Values estimated by a neural network for possibly hypothetical materials.

Ag1 Au4 Cd5 (P4/mmm) was studied in ML-r²SCAN, where its estimated bandgap energy equals 0.00 eV.
CdMnOS (Pnma) was studied in ML-r²SCAN, where its effective mass of electrons equals 0.28 m₀.
Ho on Li's site in Li2O (Fm-3m) was studied in ML-DD-RSH-CAM (remark: further charges may be stable; 4f levels left out), where its (0/-) acceptor level above the valence band equals 8.10 eV.
a crystalline W3AlN4 electrode on amorphous HfO2 was studied in ML-r²SCAN (remark: a learned potential made the glass), where its unrelaxed work of adhesion equals 2.11 J/m2.
Within ML-r²SCAN, Pt4Ge8P (P4mm) is found to have a plasma energy ħω_p of 3.95 eV.
the Al1 Ba1 La1 O4(120) surface (P212121) was studied in ML-r²SCAN, where its surface formation energy equals 1.13 J/m2.
Within ML-r²SCAN, Al3Fe on amorphous HfSiO4 (remark: a learned potential made the glass) is found to have an unrelaxed work of adhesion of 1.06 J/m2.
Within ML-r²SCAN+rVV10, Na4Li2RhSb4 (P4/mnc) is found to have an estimated bandgap energy of 0.00 eV.
Ac4 Ba2 Nb1 O11 Pt1 (P21/c) was studied in ML-HSE06, where its effective mass (holes) equals 5.5 m₀.
LiTl3Br4 (Cmmm) was studied in ML-r²SCAN+rVV10, where its effective mass of electrons equals 0.38 m₀.
Pt(100) deposited on AgTcO4(001) was studied in ML-r²SCAN+rVV10 with HSE06 band edges (remark: this method failed a lab check), where its n-type Schottky barrier equals 0.42 eV.
Within ML-r²SCAN, non-crystalline Si18.8B17.4O63.8 (remark: a learned potential made the glass) is found to have a static dielectric constant ε0 of 3.64.
Within ML-HSE06, the O12 Ti3 Y4(10-1) surface (P-1) (from the bulk band edges) is found to have a valence band maximum below the vacuum level of 6.90 eV.
Within ML-r²SCAN, non-crystalline Si20.7Al14.3La2.6O53.7N8.7 (remark: a learned potential made the glass) is found to have a static dielectric constant ε0 of 7.5.
Al2 O9 Se2 (P21/c) was studied in ML-r²SCAN, where its high-frequency dielectric constant ε∞ (r2SCAN) equals 2.79.
Within ML-HSE06, the Ca1 Ga1 Nd1 O4(301) surface (Pnma) (from the bulk band edges) (remark: 4f levels left out) is found to have a valence band maximum below the vacuum level of 7.08 eV.
Within ML-r²SCAN+rVV10 with HSE06 band edges, Immm Nb3B4(001) on P31c Si3N4(10-10) (remark: this method failed a lab check) is found to have an n-type Schottky barrier of 3.72 eV.
Within ML-PBEsol, Si1 Tc2 (Pnma) is found to have a bulk modulus K of 280 GPa.
Within ML-r²SCAN+rVV10, monolayer WSi2N4 on TiN(110) is found to have a rigid work of separation of 0.68 J/m2.
Within ML-r²SCAN, Ge1 Lu2 O5 (C2/c) (temperature: 300 K) is found to have a monoisotopic lattice thermal conductivity of 2.92 W/m·K.
Cu1 O6 Pt1 W1 (C2/c) was studied in ML-r²SCAN+U, where its ΔHf equals -1.32 eV/atom.
Within ML-G0W0 with spin-orbit coupling, Sr4SbI5 (P2/m) is found to have an estimated bandgap energy of 2.76 eV.
Within ML-r²SCAN+rVV10, non-crystalline germanium-antimony-sulfur (41 at.% Ge, 26 at.% Sb and 33 at.% S) (remark: a learned potential made the glass) is found to have a density ρ of 4.61 g/cm^3.
Cl6 Ge2 H4 N1 Tl1 (P21) was studied in ML-r²SCAN+rVV10, where its ΔHf equals -0.88 eV/atom.